Surrogate-model predictions

| Crystal | Space group | Case | Functional | Remark | Result |
|---|---|---|---|---|---|
| monoclinic HfO$_{2}$ | - | barium–carbon complex (Ba$_{Hf}$–C$_{Hf}$) | ML-predicted HSE | shallow levels aren't counted | transition level ε(+/0) measured from the VBM 0.59 eV |
| diamond-cubic Ge | Fd-3m | Au on Ge's site next to Sb on Ge's site | estimated HSE | shallow levels aren't counted | transition level ε(0/-) measured from the VBM 0.4 eV |
| cubic Y$_{2}$O$_{3}$ | - | lutetium–zirconium complex (Lu$_{Y}$–Zr$_{Y}$) | ML-HSE | shallow levels aren't counted | transition level ε(2+/+) measured from the VBM 0.14 eV |
| CdTe | - | hafnium–hydrogen complex (Hf$_{Cd}$–H$_{i}$) | estimated HSE | shallow levels aren't counted | transition level ε(3+/+) measured from the VBM 0.54 eV |
| zinc-blende InP | F-43m | Al on In's site next to Sr on In's site | ML-predicted HSE | shallow levels aren't counted | transition level ε(+/-) measured from the VBM 0.11 eV |
| monoclinic Ga$_{2}$O$_{3}$ | - | indium–nickel complex (In$_{Ga}$–Ni$_{i}$) | ML-HSE | shallow levels aren't counted | transition level ε(2+/+) measured from the VBM 2.43 eV |
| 2H-WSe$_{2}$ | - | silicon–vacancy complex (Si$_{W}$–V$_{W}$) | ML-estimated HSE | shallow levels aren't counted | transition level ε(0/-) measured from the VBM 0.35 eV |
| alpha-Al$_{2}$O$_{3}$ | R$\bar{3}$c, no. 167 | arsenic–carbon complex (As$_{O}$–C$_{O}$) | estimated HSE | shallow levels aren't counted | transition level ε(5+/3+) measured from the VBM 1.28 eV |
| quartz-type GeO$_{2}$ | - | scandium–strontium complex (Sc$_{Ge}$–Sr$_{Ge}$) | ML-predicted HSE | shallow levels aren't counted | transition level ε(0/-) measured from the VBM 2.19 eV |
| rhombohedral perovskite LaAlO$_{3}$ | - | iron–yttrium complex (Fe$_{Al}$–Y$_{Al}$) | ML-estimated HSE | shallow levels aren't counted | transition level ε(0/-) measured from the VBM 3.49 eV |
| hafnon (HfSiO$_{4}$) | - | carbon–indium complex (C$_{O}$–In$_{Si}$) | ML-predicted HSE | shallow levels aren't counted | transition level ε(5+/3+) measured from the VBM 2.06 eV |
| cubic CaF$_{2}$ | - | titanium–manganese complex (Ti$_{Ca}$–Mn$_{i}$) | ML-predicted HSE | shallow levels aren't counted | transition level ε(-/2-) measured from the VBM 9.36 eV |